{"formula": "orthorhombic antiperovskite Ca3SiO", "sg": "Pnma", "case": "calculated at 300 K", "xc": "ML-r²SCAN", "4ph percentage of the scattering rate of heat-carrying modes": 14.2}
{"formula": "CaNaScS3", "sg": "Cmcm", "case": "calculated at 300 K", "xc": "ML-r2SCAN+rVV10", "4ph percentage of the scattering rate of heat-carrying modes": 17.0}
{"formula": "InGeSbO6", "sg": "P312", "case": "calculated at 300 K", "xc": "ML-r²SCAN", "4ph percentage of the scattering rate of heat-carrying modes": 3.02}
{"formula": "Rb7NaSi8", "sg": "Pa-3", "case": "at 300 K", "xc": "ML-r²SCAN", "4ph percentage of the scattering rate of heat-carrying modes": 12.1}
{"formula": "LaYMgO4", "sg": "Pm", "case": "calculated at 300 K", "xc": "ML-r²SCAN", "4ph percentage of the scattering rate of heat-carrying modes": 11.9}
{"formula": "AgCuFeCrO4", "sg": "R3m", "case": "calculated at 300 K", "xc": "ML-r2SCAN+U", "4ph percentage of the scattering rate of heat-carrying modes": 18.0}
{"formula": "Ni2Cu3O5", "sg": "Cmmm", "case": "calculated at 300 K", "xc": "ML-r²SCAN", "4ph percentage of the scattering rate of heat-carrying modes": 9.1}
{"formula": "GdLi2O4", "sg": "C2/c", "case": "calculated at 300 K", "xc": "ML-r²SCAN", "4ph percentage of the scattering rate of heat-carrying modes": 5.37}
{"formula": "YO2", "sg": "P6/mmm", "case": "calculated at 300 K", "xc": "ML-r²SCAN", "4ph percentage of the scattering rate of heat-carrying modes": 6.7}
{"formula": "NaGdTe2", "sg": "R-3m", "case": "calculated at 300 K", "xc": "ML-r2SCAN+rVV10", "4ph percentage of the scattering rate of heat-carrying modes": 12.6}
{"formula": "Ag2NiPtO4", "sg": "P2/m", "case": "at 300 K", "xc": "ML-r2SCAN+U", "4ph percentage of the scattering rate of heat-carrying modes": 21.9}
{"formula": "PrGaO3", "sg": "Pnma", "case": "calculated at 300 K", "xc": "ML-r²SCAN", "4ph percentage of the scattering rate of heat-carrying modes": 6.0}
{"formula": "LaVO4", "sg": "I41/amd", "case": "calculated at 300 K", "xc": "ML-r²SCAN", "4ph percentage of the scattering rate of heat-carrying modes": 8.8}
{"formula": "Sn2C3", "sg": "C2/m", "case": "calculated at 300 K", "xc": "ML-r²SCAN", "4ph percentage of the scattering rate of heat-carrying modes": 10.3}
{"formula": "Mn14Fe12NiO36", "sg": "P1", "case": "calculated at 300 K", "xc": "ML-r2SCAN+U", "4ph percentage of the scattering rate of heat-carrying modes": 4.49}
{"formula": "TiCrSbO6", "sg": "P42nm", "case": "at 300 K", "xc": "ML-r2SCAN+U", "4ph percentage of the scattering rate of heat-carrying modes": 3.10}
{"formula": "GeTiO4", "sg": "P21212", "case": "calculated at 300 K", "xc": "ML-r²SCAN", "4ph percentage of the scattering rate of heat-carrying modes": 4.48}
{"formula": "Ba3BiO3Cl3", "sg": "Pnma", "case": "at 300 K", "xc": "ML-r²SCAN", "4ph percentage of the scattering rate of heat-carrying modes": 10.3}
{"formula": "MgTeW2Se4", "sg": "P-1", "case": "at 300 K", "xc": "ML-r2SCAN+rVV10", "4ph percentage of the scattering rate of heat-carrying modes": 3.55}
{"formula": "BaCa3Ge2", "sg": "Pmc21", "case": "calculated at 300 K", "xc": "ML-r²SCAN", "4ph percentage of the scattering rate of heat-carrying modes": 9.6}
{"formula": "CuSnF6", "sg": "R-3", "case": "calculated at 300 K", "xc": "ML-r²SCAN", "4ph percentage of the scattering rate of heat-carrying modes": 13.0}
{"formula": "Ba3SrZr2Ti2O12", "sg": "C2/c", "case": "at 300 K", "xc": "ML-r²SCAN", "4ph percentage of the scattering rate of heat-carrying modes": 14.5}
{"formula": "Be2(BO3)Cl", "sg": "P321", "case": "calculated at 300 K", "xc": "ML-r²SCAN", "4ph percentage of the scattering rate of heat-carrying modes": 15.4}
{"formula": "Zn2PdO4", "sg": "Imma", "case": "at 300 K", "xc": "ML-r²SCAN", "4ph percentage of the scattering rate of heat-carrying modes": 6.2}
{"formula": "Sc4BN5", "sg": "R-3m", "case": "calculated at 300 K", "xc": "ML-r²SCAN", "4ph percentage of the scattering rate of heat-carrying modes": 6.8}
{"formula": "RaZnOS", "sg": "Pc", "case": "calculated at 300 K", "xc": "ML-r²SCAN", "4ph percentage of the scattering rate of heat-carrying modes": 9.2}
{"formula": "TlCrGeSeS3", "sg": "R-3", "case": "calculated at 300 K", "xc": "ML-r2SCAN+rVV10", "4ph percentage of the scattering rate of heat-carrying modes": 18.0}
{"formula": "NbBiSe46", "sg": "Pm-3n", "case": "calculated at 300 K", "xc": "ML-r²SCAN", "4ph percentage of the scattering rate of heat-carrying modes": 13.1}
{"formula": "Cs2SbSe4", "sg": "C2/m", "case": "calculated at 300 K", "xc": "ML-r2SCAN+rVV10", "4ph percentage of the scattering rate of heat-carrying modes": 13.4}
{"formula": "Mg3CoN3", "sg": "P63/m", "case": "calculated at 300 K", "xc": "ML-r²SCAN", "4ph percentage of the scattering rate of heat-carrying modes": 4.35}
{"formula": "CuAsO4", "sg": "C2/c", "case": "calculated at 300 K", "xc": "ML-r²SCAN", "4ph percentage of the scattering rate of heat-carrying modes": 16.3}
{"formula": "Ca2Cu3O5", "sg": "Cmmm", "case": "calculated at 300 K", "xc": "ML-r²SCAN", "4ph percentage of the scattering rate of heat-carrying modes": 10.0}